Estimated by a model fitted to DFT

cubic C (110) on a monoclinic HfS3 (001) substrate by surrogate r2SCAN+rVV10 -> work of separation 0.67 J/m²
rhombohedral BaTiO3 (11-20) on a hexagonal GaN (11-20) substrate by surrogate r2SCAN+rVV10 -> work of separation 1.15 J/m²